amorphous Si–B–N–H (54 at.% Si, 5 at.% B, 17 at.% N and 24 at.% H, 1.971 g/cc) / ML-r2SCAN+rVV10 (remark: a learned potential made the glass) / Young's modulus: 76 GPa
amorphous Hf39Ba33Si28 oxide / ML-r2SCAN+rVV10 (remark: a learned potential made the glass) / Young's modulus: 70 GPa
amorphous AlSiBOxNy (Al:Si:B = 76:13:11, O:N = 64:36) / ML-r2SCAN+rVV10 (remark: a learned potential made the glass) / Young's modulus: 173 GPa
amorphous Si24C48H19O9 at 1.880 g/cm³ / ML-r2SCAN+rVV10 (remark: a learned potential made the glass) / Young's modulus: 93 GPa
amorphous B0.6Al0.21Si0.19O1.595 / ML-r2SCAN+rVV10 (remark: a learned potential made the glass) / Young's modulus: 43.7 GPa
amorphous Ge9S54Sn37 / ML-r2SCAN+rVV10 (remark: a learned potential made the glass) / Young's modulus: 27.2 GPa
Si17W83 glass / ML-r²SCAN (remark: a learned potential made the glass; the modulus is about 15% above a fully relaxed glass's) / Young's modulus: 232 GPa
amorphous Pb0.55Ti0.26Bi0.19O1.355 / ML-r2SCAN+rVV10 (remark: a learned potential made the glass) / Young's modulus: 39.0 GPa
amorphous Sn61Ga28Co7La4 oxide / ML-r2SCAN+rVV10 (remark: a learned potential made the glass) / Young's modulus: 126 GPa
B6Fe77W17 glass / ML-r²SCAN (remark: a learned potential made the glass; the modulus is about 15% above a fully relaxed glass's) / Young's modulus: 161 GPa
amorphous Ta0.51Ti0.32Si0.17O2.255 / ML-r2SCAN+rVV10 (remark: a learned potential made the glass) / Young's modulus: 90 GPa
amorphous Ga7Se25Si11Te57 / ML-r2SCAN+rVV10 (remark: a learned potential made the glass) / Young's modulus: 17.9 GPa
amorphous Si–H (71 at.% Si and 29 at.% H, 2.428 g/cc) / ML-r2SCAN+rVV10 (remark: a learned potential made the glass) / Young's modulus: 112 GPa
amorphous Hf0.62Si0.19Al0.13Nb0.06O1.965 / ML-r2SCAN+rVV10 (remark: a learned potential made the glass) / Young's modulus: 124 GPa
amorphous Si0.49Hf0.4Al0.11O1.945 / ML-r2SCAN+rVV10 (remark: a learned potential made the glass) / Young's modulus: 91 GPa
amorphous H22Mo17N22Si39 (2.798 g/cc) / ML-r2SCAN+rVV10 (remark: a learned potential made the glass) / Young's modulus: 201 GPa
amorphous Si73Hf23Na4 oxide / ML-r2SCAN+rVV10 (remark: a learned potential made the glass) / Young's modulus: 70 GPa
amorphous Ta92Pb8 oxide / ML-r2SCAN+rVV10 (remark: a learned potential made the glass) / Young's modulus: 84 GPa
amorphous Ga16Ge37Se47 / ML-r2SCAN+rVV10 (remark: a learned potential made the glass) / Young's modulus: 39.4 GPa
amorphous Fe86Si14 oxynitride with 50% N / ML-r2SCAN+rVV10 (remark: a learned potential made the glass) / Young's modulus: 120 GPa
amorphous Ge–N–H (51 at.% Ge, 10 at.% N and 39 at.% H, 2.486 g/cc) / ML-r2SCAN+rVV10 (remark: a learned potential made the glass) / Young's modulus: 112 GPa
amorphous Si0.49Ti0.31La0.1Nb0.1O2 / ML-r2SCAN+rVV10 (remark: a learned potential made the glass) / Young's modulus: 74 GPa
Al29Ti26Zr45 glass / ML-r²SCAN (remark: a learned potential made the glass; the modulus is about 15% above a fully relaxed glass's) / Young's modulus: 97 GPa
amorphous Ga0.85Si0.11La0.04O1.555 / ML-r2SCAN+rVV10 (remark: a learned potential made the glass) / Young's modulus: 105 GPa
amorphous P35Ga4Ag11S50 / ML-r2SCAN+rVV10 (remark: a learned potential made the glass) / Young's modulus: 27.7 GPa
amorphous Sb71Al19Zr5In5 oxide / ML-r2SCAN+rVV10 (remark: a learned potential made the glass) / Young's modulus: 98 GPa
amorphous In64Sn20W16 oxide / ML-r2SCAN+rVV10 (remark: a learned potential made the glass) / Young's modulus: 99 GPa
amorphous Hf0.6B0.23Sn0.17O1.885 / ML-r2SCAN+rVV10 (remark: a learned potential made the glass) / Young's modulus: 126 GPa
amorphous Ga12S32Se56 / ML-r2SCAN+rVV10 (remark: a learned potential made the glass) / Young's modulus: 14.9 GPa
amorphous Ge30Sb10Si23Te37 / ML-r2SCAN+rVV10 (remark: a learned potential made the glass) / Young's modulus: 36.4 GPa
amorphous HfLaOxNy (Hf:La = 75:25, O:N = 50:50) / ML-r2SCAN+rVV10 (remark: a learned potential made the glass) / Young's modulus: 130 GPa
amorphous SiAlOxNy (Si:Al = 53:47, O:N = 79:21) / ML-r2SCAN+rVV10 (remark: a learned potential made the glass) / Young's modulus: 133 GPa